Ru<sub>2</sub>Ta [Fd-3m], neutral V<sub>Ta</sub>, μ_Ta at the Ta-rich limit by ML-r2SCAN meta-GGA => ΔM<sub>net</sub> 0.00 μB
Al<sub>5</sub>CoCu<sub>3</sub> [Amm2] by ML-r2SCAN meta-GGA => imaginary part of the interband dielectric function at 3 eV 19.2
BaWO<sub>4</sub>(001) (I4<sub>1</sub>/a) grown on SrTe(100) (Fm-3m) by ML-r²SCAN+rVV10 => interfacial dipole shift -0.42 eV
Ba<sub>2</sub>PdSr<sub>8</sub> [P-1] by ML-r2SCAN meta-GGA => cohesive energy (E<sub>coh</sub>) 2.12 eV per atom
NpO<sub>12</sub>Sm<sub>6</sub> [P-1] by ML-r²SCAN shifted to the HSE06 gap => birefringence (λ = 589 nm) 0.060
BaF<sub>6</sub>Th [Fm-3m] by ML-r²SCAN with spin–orbit coupling => valence-band linear Rashba/Dresselhaus spin-splitting coefficient 0.0000 eV Å
ordered Hf<sub>1.5</sub>Zr<sub>0.5</sub>N [Amm2] by ML-r2SCAN meta-GGA => elastic tensor component C<sub>12</sub> 120 GPa
BiGeNp<sub>2</sub>Te<sub>4</sub> [I-42m] by ML-r²SCAN+rVV10 => imaginary part of the interband dielectric function at 2 eV 10.9
ordered Ag<sub>2</sub>AsS<sub>3</sub>I<sub>0.5</sub>Cl<sub>0.5</sub> [Pmn2<sub>1</sub>] by ML-r²SCAN shifted to the HSE06 gap with spin–orbit coupling => α at 589 nm (direct transitions only) 0.9 per μm
Al<sub>21</sub>Cu<sub>7</sub>SnTi<sub>3</sub> [R3] by ML-r2SCAN meta-GGA => saturation magnetisation μ_0M_s 0.018 T
GaSb [F-43m], Mg on Ga's site by ML-DD-RSH-CAM (remark: further charges may be stable) => E<sub>c</sub> − ε(-/0) 0.89 eV
CoHf(AsO4)2 [I-4m2] by ML-r2SCAN meta-GGA => valence-band separation E<sub>v1</sub> − E<sub>v2</sub> 0.069 eV